Q: What does ML-r2SCAN meta-GGA give for a (210) slab of Hf₃Zn₂In intermetallic (#123)?
A: The E_surf is 1.8 J/m^2.

Q: What does ML-r2SCAN meta-GGA give for the (11-20) surface of Sr3MgZn8 (R3m)?
A: The E_surf is 0.7 J/m^2.

Task: estimate the ML-r2SCAN+rVV10 result for a (103) slab of silver zinc bromide Ag₂ZnBr₄ (#121).
Answer: E_surf 0.2 J/m^2

Q: What does ML-r2SCAN meta-GGA give for a (111) slab of potassium bismuth selenide KBi₅Se₈ (#8)?
A: The E_surf is 0.3 J/m^2.